{"formula": "orthorhombic In2Al3P3S3 (0 1 0)", "sg": "Pmm2", "xc": "ML-RPBE", "RPBE adsorption energy of O [eV]": 0.85}